Predictions of a model fitted to DFT for real and hypothetical materials (not simulated directly).

We ran ML-r2SCAN+rVV10 on Cu(111) on top of WS2(0001) and found that its interface dipole Δ is 0.4 eV.